Surrogate-model predictions

Calculations on diffusing Mn interstitials in the +2 charge state in ZnSe (space group F-43m) (zinc-blende) with estimated HSE06 yield a long-range migration barrier of 0.6 eV.
Calculations on H interstitial in the -1 charge state in InGaAs2 (space group P-4m2) (ordered zinc-blende) with surrogate r2SCAN yield a migration barrier of 0.72 eV.
Calculations on interstitial C atoms in charge state +2 in Si (space group Fd-3m) (diamond-cubic) with ML-estimated r2SCAN yield a migration energy of 0.83 eV.
Calculations on Al migration by the vacancy mechanism in InP (space group F-43m) (zinc-blende, on In's site, paired with a vacancy of In, charge -3) with ML-predicted HSE06 yield a migration barrier of 2.25 eV.
Calculations on Ta on Ga moving with a neighbouring V_Ga in the -1 charge state in GaN (space group P63mc) (wurtzite) with ML-HSE06 yield a migration enthalpy of 2.7 eV.
With surrogate r2SCAN, we obtain for Sn_int in charge state +2 in TiO2 (rutile) a long-range migration barrier of 1.35 eV.
Calculations on N migration by the interstitial mechanism in SiC (space group P63mc) (4H, charge -2) with ML-r2SCAN yield a migration energy of 2.26 eV.
With ML-predicted r2SCAN, we obtain for mobile interstitial Ge [+4] in Si2N2O (space group Cmc21) (orthorhombic) an activation energy for migration of 1.29 eV.
With ML-predicted r2SCAN, we obtain for Ta atom at an interstitial site in the +2 charge state in In2O3 (space group Ia-3) (bixbyite) a migration energy of 1.72 eV.
With ML-r2SCAN, we obtain for vacancy-mediated Al diffusion in NiSi (space group Pnma) (orthorhombic, on Si's site, paired with a vacancy of Si) a migration barrier of 1.62 eV.
With ML-r2SCAN, we obtain for Hf on Ga moving with a neighbouring V_Ga in charge state -2 in GaP (space group F-43m) (zinc-blende) a migration barrier of 2.09 eV.
Calculations on the Te interstitial [+2] in β-Ga2O3 with ML-r2SCAN yield a kinetic barrier to long-range diffusion of 0.84 eV.
Calculations on Mo_int^+1 in AlN (wurtzite) with estimated r2SCAN yield a diffusion barrier of 1.75 eV.
With surrogate r2SCAN, we obtain for interstitial Al diffusion in GeO2 (space group P42/mnm) (rutile, charge +1) a diffusion barrier of 1.64 eV.
With surrogate r2SCAN, we obtain for B substituting Zn and migrating via a Zn vacancy with charge -1 in ZnO (wurtzite) an activation energy for migration of 2.03 eV.
With ML-predicted HSE06, we obtain for vanadium hopping between interstitial positions in diamond-cubic carbon (q = -1) a migration barrier of 3.04 eV.
With ML-estimated r2SCAN, we obtain for Lu on Al moving with a neighbouring V_Al [-3] in θ-Al2O3 a migration energy of 2.79 eV.
Calculations on Ta_int in the +2 charge state in germanium with ML-predicted r2SCAN yield a migration barrier of 1.76 eV.
With surrogate HSE06, we obtain for the Pd interstitial in the 0 charge state in GaSb (zinc-blende) a migration barrier of 0.26 eV.
Calculations on In in interstitial configuration, q = +3 in zircon, ZrSiO4 with ML-estimated r2SCAN yield a migration energy of 0.39 eV.
With ML-predicted HSE06, we obtain for Cl_O bound to a nearest-neighbour O vacancy in the +1 charge state in Y2O3 (bixbyite) a long-range migration barrier of 2.88 eV.
Calculations on F_i, q = +1 in SiO2 (space group P3221) (α-quartz) with ML-estimated HSE06 yield a migration barrier of 1.64 eV.
With ML-predicted r2SCAN, we obtain for Al substituting N and migrating via a N vacancy in rock-salt TiN a kinetic barrier to long-range diffusion of 4.07 eV.
Calculations on Br in interstitial configuration, q = -1 in LaAlO3 (rhombohedral) with surrogate r2SCAN yield a kinetic barrier to long-range diffusion of 1.19 eV.